# Neural-network predictions for real and hypothetical materials (not simulated directly)

When Mo13Fe3 [Amm2] is calculated with ML-r2SCAN, the absolute value of the spin polarization at E_F is 0.8 %.